Formula; Symmetry; Case; Functional; Energy to exchange two nearby atoms [eV]
orthorhombic Y₁₆Si₃₁P; No. 42; Si and P on each other's sites, charge: 0; ML-r²SCAN; 0.52
orthorhombic Y₃Pt₂Zn₂Ge₄; No. 71; Ge and Pt on each other's sites, charge: 0; ML-r²SCAN; 0.40
rhombohedral Ba₆H₈S; No. 148; Ba and S on each other's sites, charge: 0; ML-r²SCAN+rVV10; 5.96
trigonal BiGaWO₆; No. 163; Ga and Bi on each other's sites, charge: 0; ML-r²SCAN; 2.45
rhombohedral Hf₁₂ZrN₇; No. 148; Hf and Zr on each other's sites, charge: 0; ML-r²SCAN; -0.09
orthorhombic Sr₃Fe₅; No. 63; Fe and Sr on each other's sites, charge: 0; ML-r²SCAN; 2.79
trigonal Rh₂TeO₆; No. 150; Rh and Te on each other's sites, charge: 0; ML-r²SCAN; 1.90
Ti3Mo3IrOs; P2/c; Mo and Ir on each other's sites, charge: 0; ML-r²SCAN; 0.11